Formula, Functional, Remark, Electron barrier [eV]
Ta2Ni(211)/CoAsS(010), ML-r2SCAN+rVV10 with HSE06 band edges, this method failed a lab check, 0.72
P63/mmc Ti2InN(0001) on Fm-3m ThO2(111), ML-r2SCAN+rVV10 with HSE06 band edges, this method failed a lab check, 1.33